Task: estimate the ML-r2SCAN result for the Sr-Pd-Ag compound Sr<sub>7</sub>Pd<sub>2</sub>Ag<sub>2</sub> [Im-3m].
Answer: Im ε<sub>inter</sub> at ħω = 0.5 eV 54

Q: What does ML-r2SCAN give for MgHfCoNi [F-43m]?
A: The Im ε<sub>inter</sub> at ħω = 0.5 eV is 39.6.

Q: What does ML-r2SCAN give for the Ca-Au-Ga compound Ca<sub>2</sub>Au<sub>7</sub>Ga<sub>2</sub> [C2/m]?
A: The Im ε<sub>inter</sub> at ħω = 0.5 eV is 91.

Q: What does ML-r2SCAN give for Eu<sub>3</sub>Pt<sub>4</sub>Ge<sub>6</sub> (europium platinum germanide) [C2/m]?
A: The Im ε<sub>inter</sub> at ħω = 0.5 eV is 84.

Q: What does ML-r2SCAN give for Dy<sub>3</sub>AuC (dysprosium gold carbide) [Pm-3m]?
A: The Im ε<sub>inter</sub> at ħω = 0.5 eV is 34.1.

Task: estimate the ML-r2SCAN result for Ba2Pt4AgSi3 [P-4m2].
Answer: Im ε<sub>inter</sub> at ħω = 0.5 eV 63

Q: What does ML-r2SCAN give for Sc6Se5Te [C2/m]?
A: The Im ε<sub>inter</sub> at ħω = 0.5 eV is 59.

Task: estimate the ML-r2SCAN result for CdSnAs2 [I-42d].
Answer: Im ε<sub>inter</sub> at ħω = 0.5 eV 2.65

Q: What does ML-r2SCAN give for LaAl<sub>3</sub>Si (lanthanum aluminum silicide) [I4mm]?
A: The Im ε<sub>inter</sub> at ħω = 0.5 eV is 75.

Task: estimate the ML-r2SCAN result for the Cr-Ni-Ir compound CrNi<sub>2</sub>Ir [Pmma].
Answer: Im ε<sub>inter</sub> at ħω = 0.5 eV 122

Task: estimate the ML-r2SCAN result for the Ba-Pd-Cu-Al compound Ba<sub>2</sub>PdCuAl<sub>6</sub> [R-3m].
Answer: Im ε<sub>inter</sub> at ħω = 0.5 eV 33.1

Q: What does ML-r2SCAN give for YZrRu<sub>6</sub>B<sub>4</sub> (yttrium zirconium ruthenium boride) [Pmmm]?
A: The Im ε<sub>inter</sub> at ħω = 0.5 eV is 77.

Task: estimate the ML-r2SCAN result for the Ta-V-Ir-Pt compound TaVIrPt [Pmmm].
Answer: Im ε<sub>inter</sub> at ħω = 0.5 eV 43.8

Task: estimate the ML-r2SCAN result for Pt8Si2Al [C2/m].
Answer: Im ε<sub>inter</sub> at ħω = 0.5 eV 75

Q: What does ML-r2SCAN give for Sc4Rh2KZn [R-3m, rhombohedral]?
A: The Im ε<sub>inter</sub> at ħω = 0.5 eV is 66.

Task: estimate the ML-r2SCAN result for Y<sub>2</sub>Pd<sub>4</sub>AlAs<sub>3</sub> (yttrium palladium aluminum arsenide) [P-4m2].
Answer: Im ε<sub>inter</sub> at ħω = 0.5 eV 56

Task: estimate the ML-r2SCAN result for the Ni-Ga-Rh compound NiGa<sub>2</sub>Rh<sub>6</sub> [C2/m].
Answer: Im ε<sub>inter</sub> at ħω = 0.5 eV 134

Task: estimate the ML-r2SCAN result for InPd<sub>4</sub>Sb (indium palladium antimonide) [F-43m].
Answer: Im ε<sub>inter</sub> at ħω = 0.5 eV 76

Task: estimate the ML-r2SCAN result for Sc4SiS3 [Pm-3m].
Answer: Im ε<sub>inter</sub> at ħω = 0.5 eV 18.1

Task: estimate the ML-r2SCAN result for La3ScIn2Sn3Rh7 [P1].
Answer: Im ε<sub>inter</sub> at ħω = 0.5 eV 66

Q: What does ML-r2SCAN give for the Ni-Rh-Al compound NiRh<sub>4</sub>Al<sub>3</sub> [P4/mmm]?
A: The Im ε<sub>inter</sub> at ħω = 0.5 eV is 26.3.

Task: estimate the ML-r2SCAN result for the Sr-Zn-Sn compound SrZn<sub>2</sub>Sn [P4/mmm].
Answer: Im ε<sub>inter</sub> at ħω = 0.5 eV 38.6

Q: What does ML-r2SCAN give for Al<sub>2</sub>IrPtCo<sub>2</sub>V<sub>2</sub> [P-4m2]?
A: The Im ε<sub>inter</sub> at ħω = 0.5 eV is 30.1.

Q: What does ML-r²SCAN+rVV10 give for TiLa<sub>4</sub>AsS<sub>2</sub> [P2/m]?
A: The Im ε<sub>inter</sub> at ħω = 0.5 eV is 41.3.